## Mg2ScCuF12 in P-1
ML-r2SCAN meta-GGA results
estimated E_g: 1.2 eV

## F8LaP in No. 11
ML-r2SCAN meta-GGA results
m_h: 10 m0

## Ta3Cd on amorphous HfO2
ML-r2SCAN meta-GGA results
remark: a learned potential made the glass; this method failed a lab check
EWF: 3.7 eV

## aluminum metaborate in No. 15
ML-r2SCAN meta-GGA results
remark: without LO-TO splitting
highest phonon wavenumber at q = 0 (without LO–TO splitting): 1470 cm^-1